At the ML-DFT (r2SCAN) level, a neutral Mg vacancy in LaMg11Cd (space group C2/m) (Mg-rich) shows a defect formation energy of 0.93 eV.

According to ML-r2SCAN+rVV10, a neutral selenium vacancy defect in CdNa3Se3 (space group C2/c, No. 15) (at the Se-rich extreme) has a defect formation energy of 0.82 eV.

At the ML-DFT (r2SCAN) level, a neutral magnesium vacancy defect in Zn2MgO3 (space group Cc, No. 9) (at the Mg-rich extreme) shows a defect formation energy of 8.67 eV.

According to ML-DFT (r2SCAN), a neutral In vacancy in Ti3Pt3In2Sb (space group Imm2) (In-rich) has a defect formation energy of 2.90 eV.

At the ML-DFT (r2SCAN) level, a neutral Cu vacancy in In2Cu2Zn (space group C2/c) (Cu-rich) shows a defect formation energy of 0.31 eV.

At the ML-DFT (r2SCAN) level, a neutral O vacancy in TlLa3Al2Ir2O12 (space group P1) (O-rich) shows a defect formation energy of 3.64 eV.

According to ML-DFT (r2SCAN), a neutral O vacancy in Sr2In2O5 (space group Pbca) (O-rich) has a defect formation energy of 3.83 eV.

At the ML-DFT (r2SCAN) level, a neutral oxygen vacancy defect in PdNiAg2O4 (space group P2/m, No. 10) (at the O-rich extreme) shows a defect formation energy of 1.96 eV.

At the ML-DFT (r2SCAN) level, a neutral sulfur vacancy defect in AuAg3S2 (space group I4132, No. 214) (at the S-rich extreme) shows a defect formation energy of 1.43 eV.

According to ML-DFT (r2SCAN), a neutral plutonium vacancy defect in PdCo7Al8Pu8 (space group Cmc21, No. 36) (at the Pu-rich extreme) has a defect formation energy of 2.38 eV.

According to ML-r2SCAN+rVV10, a neutral Se vacancy in Y16Sn8Se7S (space group P3m1) (Se-rich) has a defect formation energy of 4.94 eV.

At the ML-DFT (r2SCAN) level, a neutral sulfur vacancy defect in Cu3P2S8 (space group P-1, No. 2) (at the S-rich extreme) shows a defect formation energy of 0.82 eV.

At the ML-DFT (r2SCAN) level, a neutral Pd vacancy in RhPdSn2 (space group Pmc21) (Pd-rich) shows a defect formation energy of 1.51 eV.

According to ML-DFT (r2SCAN), a neutral zinc vacancy defect in In2ZnTe4 (space group P-42m, No. 111) (at the Zn-rich extreme) has a defect formation energy of 2.29 eV.

According to ML-DFT (r2SCAN), a neutral carbon vacancy defect in C5H13N3O5 (space group P21, No. 4) (at the C-rich extreme) has a defect formation energy of 0.71 eV.

At the ML-r2SCAN+rVV10 level, a neutral lead vacancy defect in PbLi2S2 (space group P-3m1, No. 164) (at the Pb-rich extreme) shows a defect formation energy of 3.01 eV.

At the ML-DFT (r2SCAN) level, a neutral aluminum vacancy defect in ThAlFe2 (space group P63/mmc, No. 194) (at the Al-rich extreme) shows a defect formation energy of 2.44 eV.

According to ML-DFT (r2SCAN), a neutral germanium vacancy defect in Ti3HfGe4 (space group Pm-3m, No. 221) (at the Ge-rich extreme) has a defect formation energy of 1.15 eV.

At the ML-DFT-PBEsol level, a neutral nitrogen vacancy defect in HoNi3N (space group Pm-3m, No. 221) (at the N-rich extreme) shows a defect formation energy of 1.46 eV.

At the ML-DFT (r2SCAN) level, a neutral zinc vacancy defect in Zn2CaO3 (space group Pnma, No. 62) (at the Zn-rich extreme) shows a defect formation energy of 5.50 eV.

According to ML-DFT (r2SCAN), a neutral oxygen vacancy defect in C5H5N5O5 (space group C2/c, No. 15) (at the O-rich extreme) has a defect formation energy of 2.41 eV.

At the ML-DFT (r2SCAN) level, a neutral oxygen vacancy defect in PtMnO4 (space group P2, No. 3) (at the O-rich extreme) shows a defect formation energy of 2.56 eV.

According to ML-DFT (r2SCAN), a neutral Au vacancy in AuAs (space group P212121) (Au-rich) has a defect formation energy of 1.02 eV.

At the ML-DFT (r2SCAN) level, a neutral rhodium vacancy defect in RhLa3O6 (space group Ia-3, No. 206) (at the Rh-rich extreme) shows a defect formation energy of 2.26 eV.

According to ML-DFT (r2SCAN), a neutral nitrogen vacancy defect in Ta2Ca7P2SN3 (space group I-4m2, No. 119) (at the N-rich extreme) has a defect formation energy of 4.01 eV.

According to ML-DFT (r2SCAN), a neutral technetium vacancy defect in Tc2Ta3 (space group P4/mbm, No. 127) (at the Tc-rich extreme) has a defect formation energy of 3.46 eV.

At the ML-r2SCAN+rVV10 level, a neutral tellurium vacancy defect in CdZnMg2Te2S2 (space group P-42m, No. 111) (at the Te-rich extreme) shows a defect formation energy of 2.86 eV.

According to ML-DFT (r2SCAN), a neutral osmium vacancy defect in OsRuP4 (space group P2/m, No. 10) (at the Os-rich extreme) has a defect formation energy of 3.91 eV.

According to ML-DFT (r2SCAN), a neutral oxygen vacancy defect in GaInLi2O4 (space group P-3m1, No. 164) (at the O-rich extreme) has a defect formation energy of 4.35 eV.

According to ML-r2SCANh, a neutral sulfur vacancy defect in Mo2W4SnNa3S8 (space group P-1, No. 2) (at the S-rich extreme) has a defect formation energy of 3.45 eV.

According to ML-DFT (r2SCAN), a neutral gallium vacancy defect in Ga2Pd3Y (space group P63/mmc, No. 194) (at the Ga-rich extreme) has a defect formation energy of 1.82 eV.

According to ML-DFT (r2SCAN), a neutral indium vacancy defect in InPd4Mn2Sb (space group R-3m, No. 166) (at the In-rich extreme) has a defect formation energy of 1.96 eV.